# Learned estimates of DFT results for known or invented materials (not calculations)

Calculations on Hf9Sc2Rh4Au12 (P21/m) with ML-DFT-r2SCAN yield a bare plasma frequency ω$_{pl}$ of 2.71 eV.
Calculations on the α-cristobalite-structured SiO$_2$(111)/Pb(001) interface with ML-r2SCAN+rVV10 with HSE06 band edges yield an n-type barrier height of 4.65 eV.
With ML-DFT-r2SCAN, we obtain for CoAl on top of Si(100), with interfacial C an energy per unit interface area of 1.13 J m⁻².
With ML-DFT-r2SCAN, we obtain for largely disordered MgNi on a-ZrO$_2$, with 4.5 O/nm² at the interface (remark: a learned potential made the glass; this method failed a lab check) a gate electrode EWF of 3.66 eV.
With ML-DFT-r2SCAN, we obtain for Pm3Zn4Sn2Au6 (Cmc21) an enthalpy of formation of -0.62 eV atom⁻¹.
Calculations on Mg$_2$ScPN$_4$ (Pmn2$_1$) (temperature: 300) with ML-DFT-r2SCAN yield a direction-averaged phonon thermal conductivity of the isotopically pure crystal at 300 K from the Boltzmann transport equation with r2SCAN of 29.9 W/(m K).
Calculations on Zn vacancy in Ba3ZnO4 (Cmc21) with ML-r2SCAN with HSE06 band edges (remark: further charges may be stable) yield a charge-state transition level (+/0) referenced to the VBM of 0.73 eV.
Calculations on the interface of GaAs with In$_{0.0625}$Al$_{0.0625}$Ga$_{0.875}$As on InP(001) with ML-HSE06 + spin-orbit coupling (remark: this method failed a lab check) yield a conduction band lineup (In$_{0.0625}$Al$_{0.0625}$Ga$_{0.875}$As measured from GaAs) of -0.01 eV.
With ML-DFT-r2SCAN, we obtain for MgAu$_5$O$_6$ (P31m) a predicted electronic band gap of 0.00 eV.
With ML-r2SCAN+rVV10, we obtain for CsCdSb (P4/nmm) (remark: without LO-TO splitting) a highest phonon wavenumber at q = 0 (without LO–TO splitting) of 144 1/cm.
With ML-r2SCAN+rVV10, we obtain for Ba$_4$Mg$_4$ZnCd$_3$As$_8$ (P3m1) a m$_h$ of 0.53 m_0.
With ML-r2SCAN+rVV10, we obtain for KIn3Cl6 (P21/c) a K$_0$ of 18.3 GPa.
With ML-DFT-r2SCAN, we obtain for DyNiSn (P$\bar{6}$2m) a bare plasma frequency ω$_{pl}$ of 2.88 eV.
With ML-r2SCAN with HSE06's shift, we obtain for amorphous Hf$_{25.2}$Sr$_{9.5}$Zr$_{1.8}$O$_{63.5}$ (remark: a learned potential made the glass; this method failed a lab check) a predicted Tauc gap energy E$_T$ of 5.51 eV.
Calculations on Mg$_5$InPt$_6$ (Immm) with ML-DFT-r2SCAN yield a bare plasma frequency ω$_{pl}$ of 6.58 eV.
With ML-r2SCAN+rVV10 with HSE06 band edges, we obtain for Pm-3m TmTl(100) on P21/c Ba3As14(010) (remark: this method failed a lab check; 4f levels left out) an n-type barrier height of 0.97 eV.
Calculations on Fm-3m BaS(100) on Pnma PtSi(011), fit 3 with ML-r2SCAN+rVV10 (remark: this method failed a lab check) yield a work of separation W$_{sep}$ of 0.95 J m⁻².
With ML-DFT-r2SCAN, we obtain for amorphous W$_{18.8}$La$_{11.5}$Mg$_{4.5}$O$_{39.1}$N$_{26.1}$ (remark: a learned potential made the glass) a low-frequency dielectric constant of 18.7.
Calculations on AgPaO$_3$ (Pnma) with ML-r2SCAN, quasi-harmonic to first order yield a r2SCAN-calculated average linear thermal expansivity at T = 300 K of 5.8 ppm/K.
With ML-r2SCAN+rVV10 with HSE06 band edges, we obtain for Zn on Nb's site in Li3Zn4NbS8 (P-4) (remark: further charges may be stable) an acceptor ionization energy (0/-) of 1.12 eV.
Calculations on Ca$_6$La$_5$Y$_5$Ag$_2$Bi$_6$ (Immm) with ML-DFT-r2SCAN yield a predicted electronic band gap of 0.00 eV.
Calculations on amorphous Si$_{22.4}$Sc$_{13.1}$O$_{64.5}$ with an ML model of a learned potential yield a mass density (ρ) of 2.69 g/cm³.
Calculations on Sr$_2$Zn$_8$Sb$_3$Pt$_{27}$Rh$_4$(3 1 $\bar{1}$) (C2/m) with ML-DFT-r2SCAN yield a work function Φ of 4.63 eV.
With ML-r2SCAN+rVV10, we obtain for Na$_3$Y$_2$ScSe$_6$ (C2/m) a m$_h$ of 0.73 m_0.